ML estimates for known or invented materials (not first-principles results):

LaScO3/PbZrxTi1−xO3 (x = 0.25) heterostructure on a (001) SrTiO3 substrate | an ML model of a dielectric-dependent hybrid + spin-orbit coupling (remark: this method failed a lab check) | Ec(second layer) - Ec(first layer): -2.86 eV
β-(AlxGa1−x)2O3 (x = 0.375)/β-Al1.5In0.25Ga0.25O3 heterostructure on a (001) β-In0.25Ga1.75O3 substrate | an ML model of a dielectric-dependent hybrid + spin-orbit coupling (remark: this method failed a lab check) | Ec(second layer) - Ec(first layer): 0.27 eV
β-AlxIn1−xGaO3 (x = 0.75)/β-(AlxGa1−x)2O3 (x = 0.625) heterostructure on a (−201) β-Al0.5In0.25Ga1.25O3 substrate | an ML model of a dielectric-dependent hybrid + spin-orbit coupling (remark: this method failed a lab check) | Ec(second layer) - Ec(first layer): 0.46 eV
β-In0.25Ga1.75O3/β-Al0.25In0.25Ga1.5O3 on β-Al0.25Ga1.75O3(001) | an ML model of a dielectric-dependent hybrid + spin-orbit coupling (remark: this method failed a lab check) | Ec(second layer) - Ec(first layer): 0.17 eV
AgTaO3/BiInxLu1−xO3 (x = 0.25) heterostructure on a (001) BiScO3 substrate | an ML model of a dielectric-dependent hybrid + spin-orbit coupling (remark: this method failed a lab check) | Ec(second layer) - Ec(first layer): 0.79 eV
β-AlInxGa1−xO3 (x = 0.5)/β-Al1.25In0.5Ga0.25O3 heterostructure on a (010) β-In0.25Ga1.75O3 substrate | an ML model of a dielectric-dependent hybrid + spin-orbit coupling (remark: this method failed a lab check) | Ec(second layer) - Ec(first layer): 0.35 eV
LaScO3/SrSnO3 heterostructure on a (001) PbZr0.25Ge0.75O3 substrate | an ML model of a dielectric-dependent hybrid + spin-orbit coupling (remark: this method failed a lab check) | Ec(second layer) - Ec(first layer): -2.39 eV
β-AlGaO3/β-Ga2O3 on β-In0.25Ga1.75O3(−201) | an ML model of a dielectric-dependent hybrid + spin-orbit coupling (remark: this method failed a lab check) | Ec(second layer) - Ec(first layer): -0.81 eV
KNbO3/BiAlxSc1−xO3 (x = 0.75) heterostructure on a (001) YAlO3 substrate | an ML model of a dielectric-dependent hybrid + spin-orbit coupling (remark: this method failed a lab check) | Ec(second layer) - Ec(first layer): 1.07 eV
SrTiO3/NaNbxSb1−xO3 (x = 0.75) heterostructure on a (001) NaTaO3 substrate | an ML model of a dielectric-dependent hybrid + spin-orbit coupling (remark: this method failed a lab check) | Ec(second layer) - Ec(first layer): -0.23 eV
SrTiO3/BiAlO3 heterostructure on a (001) KTa0.5Nb0.5O3 substrate | an ML model of a dielectric-dependent hybrid + spin-orbit coupling (remark: this method failed a lab check) | Ec(second layer) - Ec(first layer): -0.33 eV
β-AlInxGa1−xO3 (x = 0.5)/β-(AlxGa1−x)2O3 (x = 0.375) heterostructure on a (−201) β-Al0.75In0.5Ga0.75O3 substrate | an ML model of a dielectric-dependent hybrid + spin-orbit coupling (remark: this method failed a lab check) | Ec(second layer) - Ec(first layer): 0.11 eV
NaNbO3/PbHfxGe1−xO3 (x = 0.25) heterostructure on a (001) Ba0.5Pb0.5TiO3 substrate | an ML model of a dielectric-dependent hybrid + spin-orbit coupling (remark: this method failed a lab check) | Ec(second layer) - Ec(first layer): 0.54 eV
PbHf0.75Sn0.25O3/BaHf0.75Ti0.25O3 on SrSnO3(001) | an ML model of a dielectric-dependent hybrid + spin-orbit coupling (remark: this method failed a lab check) | Ec(second layer) - Ec(first layer): 0.16 eV
β-Al0.5In0.5GaO3/β-Al0.5In0.25Ga1.25O3 on β-In0.25Ga1.75O3(010) | an ML model of a dielectric-dependent hybrid + spin-orbit coupling (remark: this method failed a lab check) | Ec(second layer) - Ec(first layer): 0.29 eV
La0.5Bi0.5Ga0.5Sc0.5O3/LaScO3 heterostructure on a (001) BaSn0.75Ti0.25O3 substrate | an ML model of a dielectric-dependent hybrid + spin-orbit coupling (remark: this method failed a lab check) | Ec(second layer) - Ec(first layer): 1.56 eV
β-(AlxGa1−x)2O3 (x = 0.75)/β-AlxIn1−xGaO3 (x = 0.75) heterostructure on a (001) β-Ga2O3 substrate | an ML model of a dielectric-dependent hybrid + spin-orbit coupling (remark: this method failed a lab check) | Ec(second layer) - Ec(first layer): -0.83 eV
PbTiO3/YLuO3 heterostructure on a (001) KTaO3 substrate | an ML model of a dielectric-dependent hybrid + spin-orbit coupling (remark: this method failed a lab check) | Ec(second layer) - Ec(first layer): 3.41 eV
Ba0.5Pb0.5Hf0.5Ti0.5O3/BaHfxSn1−xO3 (x = 0.5) heterostructure on a (001) Sr0.5Ca0.5Hf0.5Ti0.5O3 substrate | an ML model of a dielectric-dependent hybrid + spin-orbit coupling (remark: this method failed a lab check) | Ec(second layer) - Ec(first layer): 2.29 eV
Ba0.5Ca0.5Hf0.25Sn0.75O3/NaSbO3 heterostructure on a (001) GdScO3 substrate | an ML model of a dielectric-dependent hybrid + spin-orbit coupling (remark: this method failed a lab check) | Ec(second layer) - Ec(first layer): -2.37 eV
β-Al0.75In0.5Ga0.75O3/β-(YxGa1−x)2O3 (x = 0.375) heterostructure on a (010) β-Ga2O3 substrate | an ML model of a dielectric-dependent hybrid + spin-orbit coupling (remark: this method failed a lab check) | Ec(second layer) - Ec(first layer): 0.88 eV
SrZrO3/PbTiO3 heterostructure on a (001) PbZr0.25Sn0.75O3 substrate | an ML model of a dielectric-dependent hybrid + spin-orbit coupling (remark: this method failed a lab check) | Ec(second layer) - Ec(first layer): -2.06 eV
PbTiO3/KxAg1−xTaO3 (x = 0.5) heterostructure on a (001) BaHf0.75Ti0.25O3 substrate | an ML model of a dielectric-dependent hybrid + spin-orbit coupling (remark: this method failed a lab check) | Ec(second layer) - Ec(first layer): 0.39 eV
NaTaxSb1−xO3 (x = 0.25)/Ba0.5Sr0.5Sn0.75Ge0.25O3 heterostructure on a (001) SrTiO3 substrate | an ML model of a dielectric-dependent hybrid + spin-orbit coupling (remark: this method failed a lab check) | Ec(second layer) - Ec(first layer): -0.50 eV
YLuO3/NaNbO3 heterostructure on a (001) LaAl0.5Ga0.5O3 substrate | an ML model of a dielectric-dependent hybrid + spin-orbit coupling (remark: this method failed a lab check) | Ec(second layer) - Ec(first layer): -3.49 eV
CaZrxSn1−xO3 (x = 0.25)/SrZrxTi1−xO3 (x = 0.25) heterostructure on a (001) La0.5Bi0.5GaO3 substrate | an ML model of a dielectric-dependent hybrid + spin-orbit coupling (remark: this method failed a lab check) | Ec(second layer) - Ec(first layer): -1.51 eV
LaAlO3/AgSbO3 heterostructure on a (001) SrTiO3 substrate | an ML model of a dielectric-dependent hybrid + spin-orbit coupling (remark: this method failed a lab check) | Ec(second layer) - Ec(first layer): -3.80 eV
β-(AlxGa1−x)2O3 (x = 0.125)/β-Ga2O3 heterostructure on a (010) β-Al1.25In0.25Ga0.5O3 substrate | an ML model of a dielectric-dependent hybrid + spin-orbit coupling (remark: this method failed a lab check) | Ec(second layer) - Ec(first layer): -0.25 eV
K0.5Ag0.5Nb0.75Sb0.25O3/BaxPb1−xTiO3 (x = 0.5) heterostructure on a (001) PbTiO3 substrate | an ML model of a dielectric-dependent hybrid + spin-orbit coupling (remark: this method failed a lab check) | Ec(second layer) - Ec(first layer): 0.40 eV
SrZrxSn1−xO3 (x = 0.5)/BaxCa1−xSnO3 (x = 0.5) heterostructure on a (001) Ba0.5Pb0.5TiO3 substrate | an ML model of a dielectric-dependent hybrid + spin-orbit coupling (remark: this method failed a lab check) | Ec(second layer) - Ec(first layer): -2.79 eV
β-AlIn0.25Ga0.75O3/β-AlIn0.5Ga0.5O3 on β-Al0.25Ga1.75O3(−201) | an ML model of a dielectric-dependent hybrid + spin-orbit coupling (remark: this method failed a lab check) | Ec(second layer) - Ec(first layer): -0.36 eV
CaxPb1−xHfO3 (x = 0.5)/PbZrxGe1−xO3 (x = 0.25) heterostructure on a (001) PbSnO3 substrate | an ML model of a dielectric-dependent hybrid + spin-orbit coupling (remark: this method failed a lab check) | Ec(second layer) - Ec(first layer): -1.66 eV